# A fitted model's guesses for real and hypothetical materials

## CaGeB2O6 [C2/c], O diffusion via vacancies, ion charge: -2, path: the easiest
ML-r²SCAN on a learned potential's paths results
migration barrier: 0.88 eV

## Li3V4O12 [Im-3m], neutral O vacancy, O-rich
ML-r²SCAN results
defect formation energy: -0.58 eV

## Ga2GeO5 [P-42_1m]
ML-r²SCAN results
shear modulus: 77 GPa

## Si2O(PO4) [C2/c], (001) surface
ML-r²SCAN results
ionization potential: 6.29 eV

## Ag6Zn9V15N5 [I4/mmm]
ML-r²SCAN results
shear modulus: 71 GPa

## β-(Al0.75Ga0.25)2O3/β-Al0.75In0.25GaO3 heterostructure on β-Al0.25In0.25Ga1.5O3(010)
an ML model of a dielectric-dependent hybrid + spin-orbit coupling results
remark: this method failed a lab check
hole barrier from the first layer into the second: -0.14 eV

## AgZn2InS4 [I-42m], (001) surface, from the bulk band edges
ML-r²SCAN results
ionization potential: 5.67 eV

## (110)-oriented Hf5Na4O12 surface [Fdd2]
ML-r²SCAN+rVV10 results
ionization potential: 5.49 eV

## Re(0001)/Ti2N(111) (anti-rutile type)
ML-r²SCAN+rVV10 results
remark: this method failed a lab check
work of separation: 3.87 J/m²

## RhRuHf2 [Fm-3m]
ML-r²SCAN results
resistivity at 300 K: 16.4 μΩ cm

## orthorhombic CaSnO3(001)/Re(10-10) interface
ML-r²SCAN+rVV10 results
remark: this method failed a lab check
work of separation: 3.06 J/m²

## Zn2Au2Ti [I4/mmm]
ML-r²SCAN results
shear modulus: 34.5 GPa

## (110)-oriented Al5Cu4Zr7 surface [P4mm]
ML-r²SCAN results
surface energy: 1.80 J/m²

## amorphous SiO2/HfO2 with an oxide layer of 50% Cs and 50% Sc
ML-r²SCAN results
remark: a learned potential made the glass; this method failed a lab check; the HfO2 is largely crystalline
threshold shift: -1.089 V

## NbPdBaRbO6 [F-43m], neutral v_O, O-rich
ML-r²SCAN+rVV10 results
defect formation energy: 1.85 eV

## amorphous zirconium titanium hafnium oxide (Zr0.57Ti0.28Hf0.15O2)
ML-r²SCAN+rVV10 results
remark: a learned potential made the glass
formation energy: -3.58 eV/atom